Crystal & Symmetry & Functional & Valence-band hole effective mass [m₀] \\
\hline
LuBiCd2O6 & R-3 & ML-r2SCAN & 2.8 \\